Machine-learning estimates, not calculations

## P-3m1 PdTe2(0001) on P41212 SiO2(001)
ML-estimated r2SCAN+rVV10 results
remark: this method failed a lab check: work of separation
work of separation: 0.8 J/m²